Estimates for ideal, clean interfaces

PtSe2(0001) [P-3m1] on Cd2GeAs4(100) [Pnma]; surrogate r2SCAN+rVV10 (remark: this method failed a lab check: work of separation); interfacial work of separation: 0.5 J/m2
RbBr(100) [Fm-3m] on SrMoO4(101) [I41/a]; surrogate r2SCAN+rVV10; interfacial work of separation: 0.4 J/m2
Ta2Se3(10-1) [P21/m] on Mo3Al2C(100) [P4132]; surrogate r2SCAN+rVV10; interfacial work of separation: 1.5 J/m2
Cu(100) [Fm-3m] on RbAlF4(111) [P4/mbm]; surrogate r2SCAN+rVV10 (remark: this method failed a lab check: work of separation); interfacial work of separation: 0.4 J/m2
Li(100) [Im-3m] on Ti6O(10-10) [P-31c]; surrogate r2SCAN+rVV10; interfacial work of separation: 2 J/m2
RuB2(100) [Pmmn] on SnO2(100) [P42/mnm]; surrogate r2SCAN+rVV10 (remark: this method failed a lab check: work of separation); interfacial work of separation: 2.5 J/m2
LaNi2(111) [Fd-3m] on TbTe(100) [Fm-3m]; surrogate r2SCAN+rVV10; interfacial work of separation: 1.4 J/m2
Fm-3m BaF2(111) on I-42d CuBS2(103); surrogate r2SCAN+rVV10; interfacial work of separation: 0.4 J/m2
BiOBr(001) [P4/nmm] on NaLuS2(10-14) [R-3m]; surrogate r2SCAN+rVV10; interfacial work of separation: 0.5 J/m2
LaOF(001) [P4/nmm] on LaOS(201) [Cmce]; surrogate r2SCAN+rVV10; interfacial work of separation: 1.3 J/m2
Ta2Si(112) [I4/mcm] on LiRhO2(0001) [R-3m]; surrogate r2SCAN+rVV10 (remark: this method failed a lab check: work of separation); interfacial work of separation: 2 J/m2
PtTe(0001) [R-3m] on V2C(010) [Pbcn]; surrogate r2SCAN+rVV10; interfacial work of separation: 2 J/m2
P63/mmc PtSb(10-10) on P4/mmm TiAlN2(001) [rock salt (100)]; surrogate r2SCAN+rVV10; interfacial work of separation: 1.3 J/m2
MgAu(111) [Pm-3m] on TaIr3(110) [Pm-3m]; surrogate r2SCAN+rVV10; interfacial work of separation: 3.8 J/m2
Zr(10-11) [P63/mmc] on Pd(111) [Fm-3m]; surrogate r2SCAN+rVV10; interfacial work of separation: 5.2 J/m2
Zr3O(0001) [R-3c] on SrMg2N2(0001) [P-3m1]; surrogate r2SCAN+rVV10 (remark: this method failed a lab check: work of separation); interfacial work of separation: 1.7 J/m2